Estimated by a model fitted to DFT

surrogate r2SCAN+rVV10 run on HfSi2 (111) (C49 structure)–Pb (111) interface (remark: this method has passed no lab check, and failed one on pairs that react) finished: work of separation (WoS) = 1.19 J/m²
surrogate r2SCAN+rVV10 run on P63/mmc Ti3AlC2(0001) on C2/m GaTe(20-1) (remark: this method failed a lab check: work of separation) finished: work of interfacial separation = 1.71 J/m²